Compound & Symmetry & System & Method & Remark & Result \\
\hline
cubic SiC$_{2}$N$_{4}$(100) on an orthorhombic Ag$_{3}$PS$_{4}$(100) substrate, fit 2 & - & - & ML-r2SCAN+rVV10 & this method failed a lab check & work of separation 0.65 J/m² \\
Sr2Pt5Ge3 & P-3 & - & ML-r2SCAN & - & formation energy -0.80 eV per atom \\
amorphous La79Si21 oxide & - & - & ML-r2SCAN+rVV10 & a learned potential made the glass & density 5.71 g/cm³ \\
Au$_{3}$AsS$_{3}$ & No. 161 & (11-20) facet, from the bulk band edges & ML-HSE06 & - & ionization energy 6.19 eV \\
EuEr2S4 & Pban & - & ML-r2SCAN & - & formation energy -2.46 eV per atom \\
Fe$_{21}$KO$_{32}$ & No. 5 & - & ML-r2SCAN+U & - & bulk modulus 156 GPa \\
Al$_{0.0625}$Ga$_{0.9375}$As$_{0.4375}$Sb$_{0.5625}$/In$_{x}$Ga$_{1-x}$P (x = 0.8125) interface on a (001) InP substrate & - & - & ML-HSE06 + SOC & this method failed a lab check & electron barrier from the first layer into the second -0.20 eV \\
In$_{x}$Ga$_{1-x}$Sb (x = 0.4375)/AlAs interface on a (001) InP substrate & - & - & ML-HSE06 + SOC & this method failed a lab check & hole barrier from the first layer into the second 1.44 eV \\
Pb$_{2}$CuTh$_{4}$Se$_{2}$O$_{15}$ & No. 14 & - & ML-r2SCAN & without LO-TO splitting & highest zone-center phonon 768 cm⁻¹ \\
hexagonal Mg(0001)/cubic AlP(110) stack & - & - & ML-r2SCAN+rVV10 with HSE06 band edges & this method failed a lab check & electron barrier 0.59 eV \\
InSnTe & I4/mmm & - & ML-r2SCAN+rVV10 & - & plasma frequency 5.89 eV \\
amorphous Ti0.6Ca0.4O1.37N0.15 on GaN & - & - & ML-r2SCAN with hybrid band edges & a learned potential made the glass; this method failed a lab check & electron barrier 1.10 eV \\
Rh$_{5}$Ni$_{4}$CoZn & No. 6 & - & ML-r2SCAN & - & plasma frequency 4.39 eV \\
RbIF4 & I4/mcm & interstitial F & ML-HSE06 & further charges may be stable & transition level above valence band (+1/0) 1.23 eV \\
Mg2BeS3 & Imm2 & S vacancy & ML-r2SCAN with HSE06 band edges & further charges may be stable & transition level above valence band (+1/0) 2.47 eV \\
MgS0.5625Se0.3125Te0.125/Al0.1875Ga0.8125P on GaAs(110) & - & - & ML-HSE06 + SOC & this method failed a lab check & electron barrier from the first layer into the second -0.26 eV \\
a-SiO$_{2}$/a-HfO$_{2}$ (oxide layer: 50% Ce + 50% In) & - & - & ML-r2SCAN & a learned potential made the glass; this method failed a lab check; the HfO2 is largely crystalline & threshold shift -0.341 V \\
SrCO3 & Pnma & (001) surface, from the bulk band edges & ML-r2SCAN & - & ionization energy 5.06 eV \\
S$_{0.51}$As$_{0.24}$Ge$_{0.2}$Se$_{0.05}$ glass & - & - & ML-r2SCAN+D3 & a learned potential made the glass & estimated gap without tail states 2.06 eV \\
MgNa$_{2}$SiO$_{4}$ & No. 29 & neutral oxygen vacancy defect, μ_O at the O-rich limit & ML-r2SCAN & - & formation energy 6.10 eV \\
AlGaN$_{2}$(000-1)–Rh$_{2}$Si interface & - & - & ML-r2SCAN & - & interface energy 2.15 J/m² \\
silicon zirconium oxynitride glass (Si$_{0.83}$Zr$_{0.17}$O$_{0.348}$N$_{1.101}$) & - & - & ML-r2SCAN & a learned potential made the glass & static dielectric constant 10.3 \\
Fm-3m Pd(110) on F-43m CuI(110) & - & - & ML-r2SCAN+rVV10 with HSE06 band edges & this method failed a lab check & electron barrier 1.72 eV \\
rock-salt MgO(100) on a chalcopyrite ZnSnSb$_{2}$(100) substrate, fit 3 & - & - & ML-r2SCAN+rVV10 with HSE06 band edges & - & valence offset (film less substrate) -2.36 eV \\